Output of a DFT surrogate for possibly hypothetical materials:

In2W2O9 (space group Pbcn); ML-HSE06; ε_∞ 4.30
Cd7MgIn16Cl32 (space group C2/m), (10-1) surface; ML-r2SCAN; valence band maximum below the vacuum level 5.73 eV